Estimated by a model fitted to DFT

According to ML-estimated HSE06, Si occupying one O site and S at a site normally held by O on neighbouring sites in monoclinic ZrO2 has a charge-neutral pair binding energy of 1.21 eV. At the estimated HSE06 level, the nearest-neighbour configuration of a single Si atom replacing Ga and Y at a site normally held by Ga in wurtzite GaN (P63mc) shows a charge-conserving binding energy for Si_Ga(+1) + Y_Ga(0) → Si_Ga–Y_Ga(+1) of 0.14 eV. At the ML-predicted HSE06 level, As occupying one Si site as a nearest neighbour of the Ba-on-Si substitution in quartz (SiO2) (P3221) shows an association energy for As_Si(+1) + Ba_Si(-1) → As_Si–Ba_Si(0) of 1.84 eV. According to ML-HSE06, the first-neighbour pair formed by B at an interstitial site and Ta occupying one B site in c-BN has a binding energy of the neutral pair of 3.54 eV. At the estimated HSE06 level, substitutional Cl on the F sublattice paired with the F vacancy in cubic CaF2 shows a binding energy (positive if they attract) (Cl_F(+1) + v_F(+1) → Cl_F–v_F(+2)) of 0.12 eV. According to surrogate HSE06, a N_i interstitial beside Te on the As site in zinc-blende GaAs (F-43m) has a pair binding energy (Te_As(+1) + N_i(-1) → Te_As–N_i(0)) of 0.57 eV. According to ML-HSE06, carbon at an oxygen site next to tungsten substituting for hafnium in o-HfO2 (Pca21) has a charge-neutral pair binding energy of 3.14 eV. At the surrogate HSE06 level, a complex of a cobalt interstitial and an In_i interstitial in zinc-blende InP (F-43m) shows a charge-conserving binding energy for Co_i(+1) + In_i(+1) + 2 e⁻ → Co_i–In_i(0) of 0.13 eV.